At the ML-HSE06 level, Fr2NaBiBr6 (space group Fm-3m) shows an estimated energy band gap of 3.9 eV.

At the ML-DD-RSH-CAM with spin-orbit coupling level, SrAlSiN3 (space group Cc) shows an estimated energy band gap of 5.4 eV.

At the ML-HSE06 level, RbScTe2Se2 (space group Pnma) shows an estimated energy band gap of 1.1 eV.

According to ML-HSE06, NiV2O6 (space group Cmmm) has an estimated energy band gap of 2.5 eV.

According to ML-G0W0 with spin-orbit coupling, Na2In2SiS6 (space group C2/c) has an estimated energy band gap of 3.8 eV.

According to ML-HSE06, Ti3Ir3Ru9AuO4 (space group Pn-3m) has an estimated energy band gap of 0.0 eV.

According to ML-HSE06, MgZr6S8 (space group Fm-3m) has an estimated energy band gap of 0.0 eV.

According to ML-HSE06, Sc2SSe2 (space group P-3m1) has an estimated energy band gap of 1.6 eV.

According to ML-G0W0 with spin-orbit coupling, Cs5AlSnPo2Pb8 (space group P2) has an estimated energy band gap of 1.0 eV.

According to ML-HSE06, CsLiTcBr6 (space group P312) has an estimated energy band gap of 2.8 eV.

At the ML-HSE06 level, Na5SrSiSbH8 (space group P3m1) shows an estimated energy band gap of 1.9 eV.

At the ML-HSE06 level, Cs2PaNpS4 (space group P-43m) shows an estimated energy band gap of 0.0 eV.

According to ML-HSE06, CaHfSe3 (space group Pnma) has an estimated energy band gap of 1.4 eV.

At the ML-HSE06 level, C7H4BClF3KO (space group P21/c) shows an estimated energy band gap of 4.4 eV.

According to an ML model of an optimally tuned hybrid with spin-orbit coupling, MnBrCl (space group Pnma) has an estimated energy band gap of 5.6 eV.

According to ML-HSE06, DyZrN2 (space group R-3m) (remark: 4f levels left out) has an estimated energy band gap of 0.0 eV.

At the ML-HSE06 level, Ba4As2Se (space group Cc) shows an estimated energy band gap of 1.7 eV.

According to ML-HSE06, BaGe(PO4)2 (space group P-1) has an estimated energy band gap of 6.5 eV.

At the ML-HSE06 level, Rb2GeSbOS3I (space group P21) shows an estimated energy band gap of 3.3 eV.

At the ML-HSE06 level, ZnAl2SnSb4 (space group Pmn21) shows an estimated energy band gap of 0.8 eV.

At the ML-HSE06 level, SrHg2N2 (space group Pnma) shows an estimated energy band gap of 0.4 eV.

According to ML-HSE06, SrY2PtO5 (space group P4/mbm) has an estimated energy band gap of 4.0 eV.

At the ML-HSE06 level, Na4OBr10 (space group C2) shows an estimated energy band gap of 2.4 eV.

According to ML-HSE06, Ag6SbAsS6 (space group R3) has an estimated energy band gap of 2.0 eV.